Machine-learning estimates, not calculations

1. rhombohedral Sb₂Te₃(0001) grown on cubic K₂S(110): ML-predicted r2SCAN+rVV10 work of separation 0.31 J/m²
2. cubic HfMo₂(111) grown on cubic Pd(100): ML-predicted r2SCAN+rVV10 work of separation 5.5 J/m²
3. cubic ZrOS(100) grown on tetragonal LaCuOSe(102): ML-predicted r2SCAN+rVV10 work of separation 1.37 J/m²
4. P63mc CdS(10-10) on I4/mcm CsN3(110): ML-predicted r2SCAN+rVV10 work of separation 0.12 J/m²
5. Pm-3m ScRh3(100) on Fm-3m InTe(111): ML-predicted r2SCAN+rVV10 work of separation 2.63 J/m²
6. tetragonal MnPt(110) grown on orthorhombic Ag₃Sn(001): ML-predicted r2SCAN+rVV10 work of separation 2.42 J/m²
7. I4/mmm ZrH2(101) on P63/mcm Nb5N6(0001): ML-predicted r2SCAN+rVV10 work of separation 1.68 J/m²
8. Pm-3m ScPt(110) on Imma MgB7(010): ML-predicted r2SCAN+rVV10 (remark: this method failed a lab check: work of separation) work of separation 2.77 J/m²